Estimates from a network trained on simulations for materials that may not exist (not simulated directly):

Within ML-DFT-r2SCAN, Al28BC21 in P-1 is found to have an electron-phonon resistivity at 300 K of 65 micro-ohm cm. Within ML-DFT-r2SCAN, BaIn2Co2W3N12 in P63mc is found to have an electron-phonon resistivity at 300 K of 117 micro-ohm cm. Nb4N3 in I4/mmm was studied in ML-DFT-r2SCAN, where its electron-phonon resistivity at 300 K equals 37 micro-ohm cm. Within ML-DFT-r2SCAN, Pd5Sb4 in I4/m is found to have an electron-phonon resistivity at 300 K of 36 micro-ohm cm. Within ML-DFT-r2SCAN, ScNi2Ga in P3 is found to have an electron-phonon resistivity at 300 K of 63 micro-ohm cm. HoPtSn in P-62m was studied in ML-DFT-r2SCAN, where its electron-phonon resistivity at 300 K equals 31 micro-ohm cm. Within ML-DFT-r2SCAN, ordered Hf0.5Ti0.5Fe in R-3m is found to have an electron-phonon resistivity at 300 K of 15 micro-ohm cm. HfAg3Sb2Pd11 in P1 was studied in ML-DFT-r2SCAN, where its electron-phonon resistivity at 300 K equals 21 micro-ohm cm. Mg8CuAu2 in C2/m was studied in ML-DFT-r2SCAN, where its electron-phonon resistivity at 300 K equals 8 micro-ohm cm. Dy2Mg3N3 in Pmmm was studied in ML-DFT-r2SCAN, where its electron-phonon resistivity at 300 K equals 18 micro-ohm cm. Within ML-DFT-r2SCAN, Y2ZnCu7AgRh3 in P21/m is found to have an electron-phonon resistivity at 300 K of 19 micro-ohm cm. Ba3Sn11 in Immm was studied in ML-DFT-r2SCAN, where its electron-phonon resistivity at 300 K equals 73 micro-ohm cm.